Machine-learning estimates for real and hypothetical materials (not simulated directly)

Calculations on BaPb2MnI8 (P2/m) with ML-r2SCAN+U+rVV10 yield an effective mass of holes of 1.16 mₑ. With ML-r2SCAN+rVV10, we obtain for C17H19HfO2 (P21) an effective mass of holes of 11.1 mₑ. With ML-r2SCAN+rVV10, we obtain for Ca2SeBr2 (P-3m1) an effective mass of holes of 1.28 mₑ. With ML-r2SCAN+U, we obtain for MnGeO3 (C2/c) an effective mass of holes of 5.9 mₑ. With ML-r2SCAN, we obtain for CuHgBe2AlTe5 (C222) an effective mass of holes of 0.52 mₑ. With ML-r2SCAN+rVV10, we obtain for Fr2Tl3Cl5 (C2/m) an effective mass of holes of 2.29 mₑ. With ML-r2SCAN, we obtain for Zn3B7As2N7 (P3) an effective mass of holes of 0.58 mₑ. With ML-r2SCAN, we obtain for Cs3ReH8 (I-42m) an effective mass of holes of 10.7 mₑ. With ML-r2SCAN+U, we obtain for Tl3Fe2CeBr9 (P-3m1) an effective mass of holes of 18.3 mₑ. With ML-r2SCAN+rVV10, we obtain for ordered CsI0.8Cl0.2 (Immm) an effective mass of holes of 2.82 mₑ. With ML-r2SCAN, we obtain for Sr2CdO2Cl2 (C2/m) an effective mass of holes of 4.3 mₑ. With ML-r2SCAN, we obtain for K3CoSn6P4N2 (P-3m1) an effective mass of holes of 0.56 mₑ. Calculations on TaAgBWO6 (Amm2) with ML-r2SCAN+U yield an effective mass of holes of 3.7 mₑ. Calculations on C15H14F3N3O3 (P-1) with ML-r2SCAN+rVV10 yield an effective mass of holes of 11.9 mₑ. Calculations on RaRh2O4 (Pmmn) with ML-r2SCAN yield an effective mass of holes of 4.3 mₑ. Calculations on NaTlS2 (R-3m) with ML-r2SCAN yield an effective mass of holes of 1.13 mₑ. With ML-r2SCAN+rVV10, we obtain for Na2SrZrSe4 (P2/m) an effective mass of holes of 0.73 mₑ. Calculations on Nd2GdY3Br6O6 (P1) with ML-r2SCAN+rVV10 yield an effective mass of holes of 2.97 mₑ. Calculations on Ra3CaRu2O9 (P-3m1) with ML-r2SCAN yield an effective mass of holes of 4.2 mₑ. Calculations on Mg5OS4 (R32) with ML-r2SCAN+rVV10 yield an effective mass of holes of 1.47 mₑ. With ML-r2SCAN+rVV10, we obtain for Ga4Se3 (Pnnm) an effective mass of holes of 0.35 mₑ. With ML-r2SCAN, we obtain for Sr2LaCu3O6 (P4/mmm) an effective mass of holes of 1.64 mₑ. Calculations on CuInSi2S5 (P-1) with ML-r2SCAN yield an effective mass of holes of 1.78 mₑ. Calculations on Ag2ZnCoF6 (Fm-3m) with ML-r2SCAN+U yield an effective mass of holes of 9.0 mₑ.